Estimates, from a fitted model

For each compound: ML-estimated band gap [electron volts]; ML-estimated bulk modulus [gigapascals]
PPdBr4: 2.30 12
Bi4O12PdS4: 2.05 49
hexagonal InAlZn2O5 (P63/mmc, hexagonal): 3.58 170
V2AgPSe10: 1.06 23
europium oxide fluoride: 3.63 130
SmSiSn2ClO5: 3.08 47
monoclinic Cu3P11 (Cm, monoclinic): 1.29 77
Yb2Te3: 0.86 48
monoclinic Li5AlS4 (P21/m, monoclinic): 4.55 42
Cd0.92Sr0.08Se: 1.88 51
cubic K0.6Na0.4Cl (Fm-3m, cubic): 8.25 21
NaSbC2P2Br2F6: 3.82 9
Ba6.58Sr0.42B3O9F5: 5.14 69
Pb0.996S0.976Cl0.0017I0.0263: 0.56 50
BaSe0.99S0.01: 3.52 41
HgBi2Te4: 0.24 36
Ba4N2I3: 2.07 26
Fe0.01In0.99SbO4: 3.49 200
PdWO4: 1.69 100
KN4SBr3: 3.22 13
TaPCr2O8: 3.00 140
ZnHgSnSe4: 1.38 36
Pb0.1Ni0.9Fe2O4: 1.95 180
BaAg4As6Se12: 1.61 27
CeLuTl2Pb2O10: 2.10 140
Cs2In2S5: 2.86 21
Mg0.77Hg0.23S: 3.03 58
CdGaPS: 2.32 75
HC0.05N0.95: 5.23 12
Ag2SiHgS4: 2.20 58
Pd0.97SeRh0.03O: 0.96 58
cubic Cu13Ge2.4Si0.6CrO16 (P-43n, cubic): 1.56 130